# Approximate values from a learned model for real and hypothetical materials (not first-principles results)

When the Na0.5K0.5TaO3/Ba0.5Sr0.5Zr0.5Ge0.5O3 heterojunction grown on K0.5Na0.5TaO3(001) is calculated with an ML model of a dielectric-dependent hybrid with spin–orbit coupling (remark: this method failed a lab check), the conduction band lineup (Ba0.5Sr0.5Zr0.5Ge0.5O3 measured from K0.5Na0.5TaO3) is 2.52 eV.